## LaCaAs (P63mc)
ML-r²SCAN+rVV10 results
density: 4.62 g/cm³